These calculated values have been blurred a little, so none is exact

4H-SiC (P63mc), Ge on Si's site next to P on Si's site by approximate HSE06 -> binding energy (positive if they attract) (Ge_Si(0) + P_Si(+1) → Ge_Si–P_Si(+1)) -0.36 eV
monoclinic HfO2, N–Ta defect pair (NO–TaHf) by approximate HSE06 -> binding energy (positive if they attract) (N_O(+2) + Ta_Hf(+1) → N_O–Ta_Hf(+3)) -0.38 eV
monoclinic Ga2O3, C–Fe defect pair (CO–FeGa) by approximate HSE06 -> binding energy (positive if they attract) (C_O(+3) + Fe_Ga(0) → C_O–Fe_Ga(+3)) 0.83 eV
h-BN (P6_3/mmc), Mg–H defect pair (Mg_B–H_i) by approximate HSE06 -> binding energy (positive if they attract) (Mg_B(0) + H_i(+1) → Mg_B–H_i(+1)) 2.65 eV
wurtzite AlN (P63mc), S on N's site next to S on N's site by approximate HSE06 -> binding energy (positive if they attract) (S_N(0) + S_N(0) + e⁻ → S_N–S_N(-1)) -0.2 eV
W (Im-3m), diffusion of interstitial B, bcc by approximate r2SCAN -> migration barrier (in all three dimensions) 1.44 eV
Sc2O3 (Ia-3), Al–vacancy pair moving on the Sc sublattice, bixbyite, 3- charge state by approximate HSE06 -> migration barrier (in all three dimensions) 2.43 eV
wurtzite ZnO, Cu–In defect pair (CuZn–InZn) by approximate HSE06 -> binding energy (positive if they attract) (between neutral defects) 0.27 eV
diamond cubic Si (Fd-3m), S–S defect pair (SSi–SSi) by approximate HSE06 -> transition level above valence band (+1/0) 1.38 eV
cubic diamond (C), Mg–Mg defect pair (MgC–MgC) by approximate HSE06 (remark: Mg_C–Mg_C(+2) is lower with its parts further apart; Mg_C–Mg_C(+2) may not be converged; a lower state of Mg_C–Mg_C(+2) may be missing) -> binding energy (positive if they attract) (Mg_C(+1) + Mg_C(+1) → Mg_C–Mg_C(+2)) 3.1 eV
α-quartz SiO2 (P3_221), Ge–vacancy defect pair (GeSi–VO) by approximate HSE06 (remark: the host may rearrange around Ge_Si–v_O(-2)) -> binding energy (positive if they attract) (Fermi level at the conduction band's bottom) 2.14 eV
hexagonal La2O3 (P-3m1), Hf–vacancy defect pair (HfLa–VO) by approximate HSE06 -> transition level above valence band (+2/+1) 4.25 eV
ZnTe (F-43m), diffusion of interstitial Zr, zinc-blende, 1+ charge state, unpaired electrons: 3 by approximate HSE06 (remark: The search reached its limit of time before it had tried every likely hop, so a lower path is likelier than usual; If the spin changes on the way, to 1 unpaired electrons, the barrier in r2SCAN could be as low as 1.38 eV) -> migration barrier (in all three dimensions) 2.17 eV
HfZrO4 (Pc), Ga on Hf's site next to W on Hf's site, an ordered alloy by approximate HSE06 (remark: a level of Ga_Hf–W_Hf may be missing) -> transition level above valence band (-1/-2) 5.13 eV
HfSiO4 (I4_1/amd), F–Y defect pair (FO–YHf) by approximate HSE06 (remark: the host may rearrange around F_O–Y_Hf(-2); the host may rearrange around F_O(-1)) -> binding energy (positive if they attract) (F_O(-1) + Y_Hf(-1) → F_O–Y_Hf(-2)) -0.05 eV
In2O3 (Ia-3), Ga–vacancy pair moving on the In sublattice, bixbyite, 3- charge state by approximate HSE06 -> migration barrier (in all three dimensions) 2.11 eV
corundum (Al2O3), C–F defect pair (CO–FO) by approximate HSE06 (remark: C_O–F_O(+7) has rearranged away from the named sites; C_O–F_O(+7) may not be converged; C_O(+6) may not be converged) -> binding energy (positive if they attract) (C_O(+6) + F_O(+1) → C_O–F_O(+7)) -2.35 eV
molybdenite (MoS2) (P6_3/mmc), Nb–Se defect pair (NbMo–SeS) by approximate HSE06 -> binding energy (positive if they attract) (Nb_Mo(-1) + Se_S(0) → Nb_Mo–Se_S(-1)) -0.11 eV
rutile TiO2 (P4_2/mnm), Al–Nb defect pair (AlTi–NbTi) by approximate HSE06 (remark: sensitive to the host's soft mode) -> transition level above valence band (+1/0) 0.26 eV
Ge (Fd-3m), C migration by the interstitial mechanism, diamond-cubic, charge 0, unpaired electrons: 2 by approximate HSE06 -> migration barrier (in all three dimensions) 0.08 eV
ZB GaAs, Si–Si defect pair (SiAs–SiAs) by approximate HSE06 -> transition level above valence band (-1/-2) 0.25 eV
BAs (F-43m), diffusion of interstitial Fe, zinc-blende, neutral charge state, unpaired electrons: 2 by approximate r2SCAN -> migration barrier (in all three dimensions) 2.23 eV
tetragonal SnO, vacancy–H defect pair (Va_Sn–H_i) by approximate HSE06 -> binding energy (positive if they attract) (between neutral defects) 2.09 eV
CuAu-type In0.5Ga0.5As, Be–Si defect pair (BeGa–SiGa), ordered arrangement of the alloy atoms by approximate HSE06 (remark: Be_Ga–Si_Ga(0) can rearrange into a lower defect) -> binding energy (positive if they attract) (between neutral defects) 1.1 eV
CoSi2 (Fm-3m), Sn–vacancy pair moving on the Co sublattice, fluorite-type by approximate r2SCAN (remark: In r2SCAN the search met a form with two or more host atoms on other elements' sites, 1.5 eV under the path's top) -> migration barrier (in all three dimensions) 3.25 eV
InGaZnO4 (P2/m), Ga on Zn's site next to Sn on Ga's site, an ordered alloy by approximate HSE06 -> binding energy (positive if they attract) (Fermi level at the valence band's top) -0.57 eV
wurtzite GaN (P6_3mc), B–Sn defect pair (BGa–SnGa) by approximate HSE06 -> binding energy (positive if they attract) (B_Ga(0) + Sn_Ga(+1) → B_Ga–Sn_Ga(+1)) 0.39 eV
YOF (R-3m), diffusion of interstitial Ti, rhombohedral, 2+ charge state, unpaired electrons: 2 by approximate HSE06 (remark: 1 of the search's elastic bands or relaxations gave no result, which could hide a lower path; r2SCAN's barrier changed by +0.44 eV from the smaller supercell to the larger, so it may not be converged in the cell's size; In r2SCAN the search met a form with two or more host atoms on other elements' sites, 3.8 eV under the path's top) -> migration barrier (within the (0 0 1) plane) 4.25 eV
Cu2O (Pn-3m), diffusion of interstitial Mg, cuprite, 2+ charge state by approximate r2SCAN (remark: The lowest form's or the saddle's largest moves, in the smaller cell and then in HSE06, add up to over 0.8 Å, so HSE06's value is less sure) -> migration barrier (in all three dimensions) 0.52 eV
SiGe (F-43m), Zr migration by the interstitial mechanism, ordered zinc-blende, charge +1, unpaired electrons: 3 by approximate r2SCAN (remark: If the spin changes on the way, to 1 unpaired electrons, the barrier in r2SCAN could be as low as 1.99 eV; If the spin changes on the way, to 1 unpaired electrons, the barrier in HSE06 could be as low as 2.05 eV) -> migration barrier (in all three dimensions) 2.37 eV
baddeleyite (ZrO2), F–Sr defect pair (FO–SrZr) by approximate HSE06 (remark: the host may rearrange around F_O–Sr_Zr(+1)) -> transition level above valence band (+1/-1) 1.29 eV
MgO (Fm-3m), N–vacancy defect pair (NO–VMg) by approximate HSE06 (remark: N_O–v_Mg(+5) may not be converged; N_O–v_Mg can rearrange into a lower defect; N_O(+4) may not be converged) -> binding energy (positive if they attract) (N_O(+4) + v_Mg(+1) → N_O–v_Mg(+5)) 5.51 eV